{"compound": "amorphous Sr48Si37Al15 oxynitride with 37% N", "method": "ML-r²SCAN", "remark": "a learned potential made the glass", "ΔE_f [eV per atom]": -2.40}
{"compound": "Ca2FeCo3Se4", "space_group": "P-4m2", "method": "ML-r²SCAN", "Drude plasma frequency [eV]": 1.30}